Output of a DFT surrogate for known or invented materials (not simulated directly)

barium yttrium fluoride (Ba3Y2F12) [P4/mbm, tetragonal]
functional: ML-DFT-HSE06
electronic permittivity: 2.33